Predictions of a model fitted to DFT for known or invented materials (not first-principles results).

Q: What does ML-DFT-HSE06 give for the (001) surface of Sr3In2O6 (space group I4/mmm) (from the bulk band edges)?
A: The ionization potential is 5.2 eV.

Q: What does ML-DFT-r2SCAN give for a neutral Mn vacancy in ErMnIr (space group Imma) (Mn-rich)?
A: The formation enthalpy is 1.8 eV.

Task: estimate the ML-r2SCAN+rVV10 result for Mn2Au (001) (I4/mmm) on PbBi2S4 (001) (Pnma) (remark: this method failed a lab check).
Answer: work of separation (WoS) 1.9 J/m²

Q: What does ML-DFT-r2SCAN give for BaGe2F6 (space group #15)?
A: The predicted energy band gap is 4.7 eV.

Task: estimate the ML model of a dielectric-dependent hybrid + SOC result for the BaTiO3/SrSn0.75Zr0.25O3 heterojunction on Sr0.5Pb0.5Hf0.75Ge0.25O3(001) (remark: this method failed a lab check).
Answer: valence band step from SrZr0.25Sn0.75O3 to BaTiO3 1.0 eV

Q: What does an ML model of a learned potential give for amorphous Ta0.64Si0.28Y0.08O1.14N0.76?
A: The density is 6.1 g/cc.

Q: What does ML-r2SCAN+rVV10 give for amorphous Hf57P31Zr12 oxide (remark: a learned potential made the glass)?
A: The Young's modulus of elasticity is 100 GPa.

Task: estimate the ML-DFT-HSE06 result for the (11-20) face of AgO2PaS4 (space group #187) (from the bulk band edges).
Answer: ionization potential 5.8 eV

Task: estimate the ML-r2SCAN+rVV10 result for amorphous Ge49Te38S13 (at.%) (remark: a learned potential made the glass).
Answer: Young's modulus of elasticity 30 GPa

Q: What does ML-r2SCAN+rVV10 with HSE06 band edges give for Cr (110) bonded to LiAlO2 (100) (γ-LiAlO2 type)?
A: The electron injection barrier is 2.1 eV.

Task: estimate the ML-HSE06 + SOC result for AlAs0.3125Sb0.6875/AlSb on InP(001) (remark: this method failed a lab check).
Answer: valence band step from AlSb to AlAs0.3125Sb0.6875 -0.3 eV

Q: What does an ML model of a dielectric-dependent hybrid + SOC give for the Bi0.5Y0.5ScO3/CaZrO3 heterojunction on SrTiO3(001) (remark: this method failed a lab check)?
A: The conduction band step from Y0.5Bi0.5ScO3 to CaZrO3 is 0.6 eV.

Task: estimate the ML-r2SCAN+U and HSE06 result for Tl2Mn(H2As2O7)2·2H2O (space group #2).
Answer: ε(0) 9

Task: estimate the ML-r2SCAN with HSE06's shift result for amorphous Si0.74Ti0.19B0.07O1.02N0.63 (remark: a learned potential made the glass; this method failed a lab check).
Answer: predicted Tauc gap 3.6 eV

Q: What does ML-DFT-r2SCAN give for CsSbF6 (space group #148)?
A: The heat of formation is -2.8 eV atom⁻¹.

Q: What does ML-DFT-PBEsol give for the (0001) face of niobium carbide (Nb9C5) (space group #166)?
A: The surface energy is 2.8 J/m².

Q: What does ML-r2SCAN+rVV10 with HSE06 band edges give for SiO2 (101) (P41212)/AgYTe2 (100) (P-421m), coincidence cell 2?
A: The valence band step from AgYTe2 to SiO2 is -4.2 eV.

Q: What does ML-HSE06 on a learned potential's paths give for V_Eu migration in Eu4OCl6 (space group #186) (ion charge: 2, path: the easiest)?
A: The barrier height for migration is 1.7 eV.

Q: What does ML-DFT-r2SCAN give for the (10-10) face of barium nickel gold oxide (Ba2Ni3AuO9) (space group #190) (from the bulk band edges)?
A: The ionization potential is 4.3 eV.

Task: estimate the ML-DFT-r2SCAN result for lanthanum rhodium platinum phosphide (La2Rh4Pt3P) (space group #115).
Answer: heat of formation -0.8 eV atom⁻¹

Q: What does ML-DFT-HSE06 give for Y2AuTe2 (space group P-3m1)?
A: The predicted energy band gap is 0.0 eV.

Task: estimate the ML-DFT-r2SCAN result for amorphous Al2O3–SiO2–HfO2 (37 mol% Al2O3, 46.6 mol% SiO2, 16.4 mol% HfO2) (remark: a learned potential made the glass).
Answer: zero-frequency dielectric constant 8

Q: What does ML-r2SCAN with HSE06 band edges give for the IrO2–ZnO (0001) interface (remark: this method failed a lab check)?
A: The electron injection barrier is 1.2 eV.

Task: estimate the ML-r2SCAN with hybrid band edges result for the a-Nb0.9Zr0.1O2.45/GaN interface (remark: a learned potential made the glass; this method failed a lab check).
Answer: ΔEc (Nb0.9Zr0.1O2.45 relative to GaN) 0.8 eV

Q: What does ML-r2SCAN+rVV10 give for GeSb2Te4 (0001) (R-3m) on BaZnOS (010) (Cmcm) (remark: this method failed a lab check)?
A: The work of separation (WoS) is 0.3 J/m².

Task: estimate the ML-DFT-r2SCAN result for the (100) surface of La2YSn (space group P4/mmm).
Answer: electron work function 2.8 eV

Task: estimate the ML-DFT-r2SCAN result for a-HfO2 with an AlSi metal gate, with 4.5 O/nm² at the interface (remark: a learned potential made the glass; this method failed a lab check).
Answer: EWF 3.6 eV

Q: What does ML-DFT-r2SCAN give for vanadium indium tungsten carbide (V3InW9C7) (space group #71)?
A: The plasma frequency is 3.3 eV.

Q: What does ML-r2SCAN+rVV10 give for the neutral point defect V_Se in ZnInAsSe (space group #160) (selenium chemical potential at its upper limit)?
A: The formation enthalpy is 3.4 eV.

Q: What does ML-r2SCAN with HSE06's shift give for amorphous Si59Mg22C19 oxynitride with 58% N (remark: a learned potential made the glass; this method failed a lab check)?
A: The predicted Tauc gap is 4.7 eV.

Q: What does ML-r2SCAN+U give for TiV2Fe2SnO14 (space group #82)?
A: The electron effective mass is 6 m0.

Q: What does ML-DFT-r2SCAN give for the (1 1 0) face of intermetallic Sc2Pd2In (space group #127)?
A: The electron work function is 4.1 eV.